Estimates for ideal, clean interfaces

Formula	Functional	W_sep [J m-2]
cubic GaP (110) on monoclinic CaGa4O7 (110)	ML-predicted r2SCAN+rVV10	1.48